Estimates, from a fitted model

Columns: ML-estimated room-temperature thermal conductivity [W/(m K)]; ML-estimated elastic modulus E [GPa]; ML-estimated bulk modulus [GPa]; ML-estimated volume per atom [Å³]; ML-estimated formation enthalpy [eV/atom]
Zr0.27Ti0.73CoSb (zirconium titanium cobalt antimonide) | 13.9 200 134 17.3 -0.70
Cs3Na3Li3As7S16 | 0.75 25 17.6 26 -0.76
Na6NiH8 (sodium nickel hydride) | 3.00 38 22.4 13.1 -0.22
KScTi2O6 | 2.89 190 130 12.2 -3.3
K2PIO3 | 1.10 32 25.1 21 -2.3
AgBS2 | 1.51 62 79 16.6 -0.36
Yb3B2Al3O12 | 5.1 260 185 10.1 -3.4
PbF3 (lead fluoride) (space group Cmcm) | 1.25 57 47.6 14.5 -2.2